Machine-learning estimates, not calculations

{"formula": "diamond cubic Si", "sg": "Fd-3m", "case": "C_i-Li_i pair", "xc": "ML-predicted HSE06", "remark": "shallow levels aren't counted", "transition level above valence band (0/-1) [eV]": 1.05}
{"formula": "HfO2", "sg": "Pca21", "case": "complex of Be on the Hf site and a Be atom occupying a Hf site", "xc": "ML-estimated HSE06", "remark": "shallow levels aren't counted", "ε(-2/-4) referenced to the valence band edge [eV]": 2.15}
{"formula": "wurtzite AlN", "case": "first-neighbour pair formed by K at a site normally held by Al and the Ti_Al substitutional defect", "xc": "ML-HSE06", "remark": "shallow levels aren't counted", "transition level above valence band (+1/0) [eV]": 1.21}
{"formula": "beta-Si3N4", "sg": "P63/m", "case": "nearest-neighbour pair of the V_N defect and Hf substituting for Si", "xc": "ML-estimated HSE06", "remark": "shallow levels aren't counted", "(-1/-2) level measured from the valence band maximum [eV]": 4.34}